Approximate values from a learned model

amorphous Si60Ti40 oxide was studied in ML-r2SCAN with HSE06's shift (remark: a learned potential made the glass; this method failed a lab check), where its predicted Tauc optical gap equals 4.67 eV. Within ML-r2SCAN+rVV10, Bi₂O₂(TeO₃) (C2/c) is found to have a bulk modulus K of 46.9 GPa. Within ML-r2SCAN+rVV10 with HSE06 band edges, R-3m LiCoO2(0001) on P4/mmm K2PdCl4(001) is found to have a valence band discontinuity ΔEv (positive if higher in LiCoO₂) of 0.91 eV. Within ML-LDA, Mo₂As₃ (C2/m) is found to have a bulk modulus K of 156 GPa. bilayer CdNi2O3 was studied in ML-r2SCAN+rVV10 (remark: this method failed a lab check), where its work of adhesion (Wad) equals 0.435 J/m². The (001) face of BaCo₂Ga₃ (Cmcm) was studied in ML-r²SCAN, where its surface energy equals 1.06 J/m². β-Al0.5In0.25Ga1.25O3/β-Al0.5In0.5GaO3 on β-Al0.75Ga1.25O3(−201) was studied in an ML model of a dielectric-dependent hybrid + SOC (remark: this method failed a lab check), where its conduction band discontinuity ΔEc (positive if higher in β-Al₀.₅In₀.₅GaO₃) equals -0.21 eV. Within ML-r²SCAN, CuTcO4 (I41md) is found to have a conduction-band effective mass of 1.80 m0. amorphous SiO₂/HfO₂ with a mixed-oxide dipole layer (50% Ca, 50% Ta) was studied in ML-r²SCAN (remark: a learned potential made the glass; this method failed a lab check; the HfO2 is largely crystalline), where its threshold-voltage change (ΔVTH) equals -0.472 V. The (0001) face of Cu₄Cl₂O₃ (P3̄m1) was studied in ML-r²SCAN, where its electron work function equals 6.21 eV. Within ML-r2SCAN+rVV10, Sn₁₆Pt₄Au₇N (C2/m) is found to have a predicted E_gap of 0.00 eV. Within ML-r²SCAN, PdCoO2 on InGaP2(110) is found to have an interface energy of -1.81 J/m². Ga₁₂Sb₄As₇P (Imm2) was studied in ML-r²SCAN, where its orientation-averaged linear expansion coefficient α(300 K) equals 6.7 ppm/°C. CoMnNbO₆ (P4₂nm) was studied in ML-r2SCAN+U (remark: without LO-TO splitting), where its highest optical phonon frequency at Γ equals 824 cm⁻¹. La₂PtCu₃Al₄ (P4̄m2) was studied in ML-r²SCAN, where its modulus of elasticity in shear equals 35.0 GPa. Within ML-r²SCAN, a-Al₂O₃ covered by crystalline Tc₃Y (remark: a learned potential made the glass) is found to have an ideal work of separation with unrelaxed surfaces of 3.44 J/m².